| formula | space group | system | theory | remark | result |
|---|---|---|---|---|---|
| Cs2HgO2(101) [I4/mmm]/InN(11-20) [P63mc] interface | - | - | ML-r2SCAN+rVV10 | this method failed a lab check | work of separation 0.65 J/m² |
| calcium titanate | Pm-3m, No. 221 | - | ML-HSE06, on the structure from r2SCAN | - | electronic permittivity in HSE06 5.11 |
| (001) Y7Zr3N2 surface | I4/mmm, No. 139 | - | ML-r2SCAN | - | work function 2.90 eV |
| Ca2TiAl6 | C2/m, No. 12 | - | ML-r2SCAN | - | plasma frequency 3.03 eV |
| AgBa4(AlO3)3 | Ama2, No. 40 | F replacing O, in the growth that favours it most | ML-r2SCAN with HSE06 band edges | further charges may be stable | formation energy with Fermi level in mid gap 1.31 eV |
| CuNiF6 | P-1, No. 2 | - | ML-r2SCAN and HSE06 | - | electronic permittivity 3.90 |
| (110) Al2SnTe surface | I-42d, No. 122 | from the bulk band edges | ML-HSE06 | - | ionization potential 5.00 eV |
| GaAs channel with an a-HfO2 dielectric | - | - | ML-r2SCAN with hybrid band edges | a learned potential made the glass; this method failed a lab check | electron barrier 2.07 eV |
| Ti2Cr2C3 | C2/m, No. 12 | Cr and Ti on each other's sites, charge: 0 | ML-r2SCAN | - | energy to exchange two nearby atoms 1.30 eV |
| SrScF5 | C2/c, No. 15 | - | ML-r2SCAN | without LO-TO splitting | highest zone-center phonon frequency 536 cm⁻¹ |
| Sc3VO7 | Cmcm, No. 63 | - | ML-r2SCAN | - | hole mass 1.50 m_e |
| MnMo3B2C2 | Amm2, No. 38 | - | ML-r2SCAN | - | shear modulus 192 GPa |
| In0.625Ga0.375As0.8125P0.1875–InxGa1−xAs (x = 0.625) heterointerface, pseudomorphic on In0.9625Ga0.0375P(001) | - | - | ML-HSE06 + spin-orbit coupling | this method failed a lab check | hole barrier from the first layer into the second -0.09 eV |
| amorphous Sb32Se57Te11 | - | - | ML-r2SCAN+rVV10 | a learned potential made the glass | Young's modulus 19.9 GPa |
| (10-12) Ce2TaN3 surface | P-3m1, No. 164 | - | ML-r2SCAN | - | work function 1.93 eV |
| KIrO2 | R-3m | (10-11) surface | ML-RPBE | - | adsorption energy of H by RPBE -0.51 eV |